Estimated by a model fitted to DFT

monoclinic ZrO2, (Nb(Zr)–Na(i)) defect complex by ML-DFT-HSE06 → pairing energy (energy released on pairing) for Nb(Zr) (q = -1) + Na(i) (q = +1) ⇌ (Nb(Zr)-Na(i)) (q = 0) 0.47 eV
4H-SiC (space group P63mc), (C(Si)–Sn(Si)) defect complex by estimated DFT-HSE06 → pairing energy (energy released on pairing) for neutral defects 0.19 eV
orthorhombic Hf1 O2 (space group Pca21), (Y(Hf)–Co(i)) defect complex by ML-predicted DFT-HSE06 (remark: shallow levels aren't counted) → transition level ε(-/2-) measured from the VBM 5.19 eV
GaN (space group P63mc), Mn migration by the vacancy mechanism, wurtzite, on Ga's site, paired with a vacancy of Ga, charge +1 by ML-predicted DFT-r2SCAN → migration barrier 2.8 eV
corundum (Al2O3), (Sn(Al)–Cr(i)) defect complex by estimated DFT-HSE06 (remark: shallow levels aren't counted) → transition level ε(2+/+) measured from the VBM 4.38 eV
c-Si, (Be(i)–Cu(i)) defect complex by ML-estimated DFT-HSE06 → pairing energy (energy released on pairing) for EF at midgap 0.61 eV
cubic N1 Zr1 (space group Fm-3m), N-vacancy-assisted migration of N-site Y, rock-salt by ML-predicted DFT-r2SCAN → migration barrier 4.1 eV
trigonal Ge1 O2 (space group P3121), O-vacancy-assisted migration of O-site C, α-quartz, -2 charge state by ML-DFT-r2SCAN → migration barrier 3.4 eV
cubic BAs (space group F-43m), interstitial Cl next to interstitial H by ML-estimated DFT-HSE06 → pairing energy (energy released on pairing) for EF at midgap 1.67 eV
bromellite (BeO), (Na(Be)–Zn(Be)) defect complex by ML-DFT-HSE06 → pairing energy (energy released on pairing) for neutral defects 1.07 eV
monoclinic Ga2 O3 (space group C2/m), diffusion of interstitial Au, β-phase, +2 charge state by ML-estimated DFT-r2SCAN → migration barrier 0.66 eV
h-BN, (Be(B)–Ti(B)) defect complex by ML-DFT-HSE06 → pairing energy (energy released on pairing) for EF at the CBM -0.5 eV
zincite (ZnO), (P(O)–Zr(Zn)) defect complex by ML-DFT-HSE06 → pairing energy (energy released on pairing) for EF at midgap 1.03 eV
rock-salt MgO, (Cl(O)–Mg(O)) defect complex by ML-predicted DFT-HSE06 → pairing energy (energy released on pairing) for neutral defects 2.75 eV
hexagonal Se2 W1 (space group P63/mmc), diffusion of interstitial Fe, bulk 2H, +1 charge state by ML-estimated DFT-HSE06 → migration barrier 0.82 eV
alpha-quartz SiO2 (space group P3221), (As(Si)–B(Si)) defect complex by ML-estimated DFT-HSE06 → pairing energy (energy released on pairing) for As(Si) (q = +1) + B(Si) (q = -1) ⇌ (As(Si)-B(Si)) (q = 0) 1.44 eV
hexagonal La2O3 (space group P-3m1), (Cl(O)–F(i)) defect complex by ML-predicted DFT-HSE06 → pairing energy (energy released on pairing) for Cl(O) (q = +1) + F(i) (q = -1) ⇌ (Cl(O)-F(i)) (q = 0) 0.58 eV
zinc-blende ZnSe (space group F-43m), (Li(Zn)–F(i)) defect complex by ML-estimated DFT-HSE06 → pairing energy (energy released on pairing) for Li(Zn) (q = -1) + F(i) (q = +1) ⇌ (Li(Zn)-F(i)) (q = 0) 0.88 eV
CuAu-type InGaAs2, (Li(Ga)–Na(In)) defect complex, compositionally ordered alloy by surrogate DFT-HSE06 → pairing energy (energy released on pairing) for neutral defects 0.68 eV
diamond-cubic Ge (space group Fd-3m), Si on Ge's site next to interstitial Cl by ML-DFT-HSE06 (remark: shallow levels aren't counted) → transition level ε(+/0) measured from the VBM 0.7 eV
HfSiO4 (space group I41/amd), As on O's site next to As on O's site by ML-DFT-HSE06 → pairing energy (energy released on pairing) for As(O) (q = +3) + As(O) (q = +3) ⇌ (As(O)-As(O)) (q = +6) -0.09 eV
zinc-blende GaP (space group F-43m), (C(Ga)–Mg(Ga)) defect complex by ML-estimated DFT-HSE06 (remark: shallow levels aren't counted) → transition level ε(-/2-) measured down from the CBM 0.25 eV
C (space group Fd-3m), Si on C's site next to interstitial K by ML-predicted DFT-HSE06 → pairing energy (energy released on pairing) for neutral defects -0.19 eV